Machine-learning estimates for materials that may not exist (not calculations)

| crystal | theory | remark | formation energy per atom [eV atom⁻¹] |
|---|---|---|---|
| non-crystalline Se76Si24 | ML-r2SCAN+D3 | a learned potential made the glass | -0.27 |
| non-crystalline Y0.45Si0.32Sr0.23O1.545 | ML-DFT-r2SCAN | a learned potential made the glass | -3.43 |
| non-crystalline SiYOxNy (Si:Y = 69:31, O:N = 76:24) | ML-DFT-r2SCAN | a learned potential made the glass | -2.69 |
| a-(SiO2)0.658(Al2O3)0.282(Y2O3)0.06 | ML-DFT-r2SCAN | a learned potential made the glass | -3.07 |
| a-(SiO2)0.519(Al2O3)0.244(La2O3)0.237 | ML-DFT-r2SCAN | a learned potential made the glass | -3.28 |
| non-crystalline Ga0.74Sr0.2Ta0.06O1.46 | ML-DFT-r2SCAN | a learned potential made the glass | -2.48 |
| non-crystalline SiLaAlOxNy (Si:La:Al = 42:30:28, O:N = 75:25) | ML-DFT-r2SCAN | a learned potential made the glass | -2.74 |
| non-crystalline Si0.51La0.32Y0.17O1.755 | ML-DFT-r2SCAN | a learned potential made the glass | -3.37 |
| amorphous Se72Mo28 oxide | ML-DFT-r2SCAN | a learned potential made the glass | -1.68 |
| non-crystalline Ni38S62 | ML-r2SCAN+D3 | a learned potential made the glass | -0.69 |
| amorphous Si93Ta7 oxynitride with 27% N | ML-DFT-r2SCAN | a learned potential made the glass | -2.30 |
| non-crystalline S19Se58Si18Te5 | ML-r2SCAN+D3 | a learned potential made the glass | -0.23 |
| amorphous Si20Te13S44Se23 | ML-r2SCAN+D3 | a learned potential made the glass | -0.34 |
| non-crystalline La0.52Al0.32Si0.16O1.58 | ML-DFT-r2SCAN | a learned potential made the glass | -3.43 |
| amorphous Sb17Ge11As65S7 | ML-r2SCAN+D3 | a learned potential made the glass | 0.03 |
| non-crystalline GaTaOxNy (Ga:Ta = 67:33, O:N = 69:31) | ML-DFT-r2SCAN | a learned potential made the glass | -1.95 |
| non-crystalline Ge14Si7Te79 | ML-r2SCAN+D3 | a learned potential made the glass | 0.07 |
| amorphous Al58Sr33Ti6S3 oxide | ML-DFT-r2SCAN | a learned potential made the glass | -3.19 |
| amorphous As7Ti9Se84 | ML-r2SCAN+D3 | a learned potential made the glass | -0.09 |
| amorphous Si67Al33 oxynitride with 11% N | ML-DFT-r2SCAN | a learned potential made the glass | -2.72 |
| non-crystalline GaZrOxNy (Ga:Zr = 86:14, O:N = 88:12) | ML-DFT-r2SCAN | a learned potential made the glass | -2.19 |
| non-crystalline Ge23Si14Te63 | ML-r2SCAN+D3 | a learned potential made the glass | 0.05 |
| non-crystalline Si0.5La0.31Al0.19O1.75 | ML-DFT-r2SCAN | a learned potential made the glass | -3.24 |
| amorphous Ge15Sb13Se72 | ML-r2SCAN+D3 | a learned potential made the glass | -0.12 |
| non-crystalline As19Se47Te34 | ML-r2SCAN+D3 | a learned potential made the glass | 0.05 |
| non-crystalline SiAlYOxNy (Si:Al:Y = 60:34:6, O:N = 76:24) | ML-DFT-r2SCAN | a learned potential made the glass | -2.52 |
| non-crystalline La0.45Ti0.3Ge0.25O1.775 | ML-DFT-r2SCAN | a learned potential made the glass | -3.13 |
| non-crystalline Sc0.85Mg0.15O1.425 | ML-DFT-r2SCAN | a learned potential made the glass | -3.37 |
| non-crystalline Si0.95Sc0.05O1.975 | ML-DFT-r2SCAN | a learned potential made the glass | -2.95 |
| a-As13Ga81Ge6 | ML-r2SCAN+D3 | a learned potential made the glass | -0.48 |
| non-crystalline Te0.8Se0.2 | ML-r2SCAN+D3 | a learned potential made the glass | 0.11 |
| non-crystalline Si0.56Y0.31Al0.13O1.78 | ML-DFT-r2SCAN | a learned potential made the glass | -3.22 |